Rough figures, taken from calculations and perturbed at random

[approximate HSE06] alpha-Al₂O₃ (R3̄c), Si–C defect pair (Si_{Al}–C_{Al}): binding energy (positive if they attract) (C_Al(+1) + Si_Al(+1) → C_Al–Si_Al(+2)) = -0.07 eV
[approximate r²SCAN] bulk 2H-WS₂, interstitial Mo (Moᵢ) diffusion, singly positive, unpaired electrons: 5 (remark: r2SCAN's barrier changed by -0.10 eV from the smaller supercell to the larger, so it may not be converged in the cell's size): migration barrier (within the (0 0 1) plane) = 0.99 eV
[approximate HSE06] baddeleyite-type HfO₂, Cu–Si defect pair (Cuᵢ–Si_{Hf}): binding energy (positive if they attract) (Si_Hf(0) + Cu_i(+2) → Si_Hf–Cu_i(+2)) = 1.48 eV
[approximate r²SCAN] wurtzite GaN, interstitial Cl (Clᵢ) diffusion, singly negative: migration barrier (within the (0 0 1) plane) = 1.05 eV
[approximate HSE06] beta-Ga2O3 (C2/m), In on Ga's site next to a vacancy of Ga (remark: In_Ga–v_Ga(+1) can rearrange into a lower defect; In_Ga–v_Ga can rearrange into a lower defect; the host may rearrange around In_Ga–v_Ga(+1)): transition level above valence band (+1/0) = 0.56 eV
[approximate HSE06] monoclinic HfZrO₄ (Pc), W–Ga defect pair (W_{Hf}–Ga_{Hf}), an ordered alloy (remark: a level of Ga_Hf–W_Hf may be missing): transition level above valence band (+2/+1) = 0.71 eV
[approximate HSE06] zinc-blende SiGe, silicon–germanium divacancy (V_{Si}–V_{Ge}), an ordered alloy (remark: v_Ge–v_Si can rearrange into a lower defect): transition level above valence band (-1/-2) = 0.01 eV
[approximate HSE06] diamond cubic Si (Fd-3m), Al on Si's site next to N on Si's site: binding energy (positive if they attract) (Fermi level at mid-gap) = 1.8 eV
[approximate HSE06] hexagonal La₂O₃, H–Y defect pair (Hᵢ–Y_{La}): transition level above valence band (+1/-1) = 3.63 eV
[approximate HSE06] 4H-SiC (P6₃mc), P–Cl defect pair (P_{C}–Cl_{C}): binding energy (positive if they attract) (between neutral defects) = 0.63 eV
[approximate HSE06] zinc-blende CdTe (F4̄3m), Na–Na defect pair (Na_{Cd}–Na_{Cd}) (remark: a lower state of Na_Cd–Na_Cd(0) may be missing): transition level above valence band (0/-2) = 0.77 eV
[approximate HSE06] GeO2 (P42/mnm), Sn migration by the interstitial mechanism, rutile, charge +4: migration barrier (along [0 1 0]) = 2.63 eV
[approximate HSE06] diamond-cubic C, diffusion of the Al_{C}-V_{C} complex, doubly negative, unpaired electrons: 1 (remark: The r2SCAN search in the smaller supercell gave a path whose top lies 0.2 eV above this path's highest saddle in that same cell): migration barrier (in all three dimensions) = 7.56 eV
[approximate r²SCAN] bixbyite Sc₂O₃, interstitial Mo (Moᵢ) diffusion, doubly positive, unpaired electrons: 2: migration barrier (in all three dimensions) = 2.48 eV
[approximate HSE06] 2H-WSe₂ (P6₃/mmc), vacancy–O defect pair (V_{W}–O_{Se}): transition level above valence band (0/-1) = 0.85 eV
[approximate r²SCAN] orthorhombic YF₃, interstitial Co (Coᵢ) diffusion, net charge 0, unpaired electrons: 1: migration barrier (along [0 1 0]) = 0.27 eV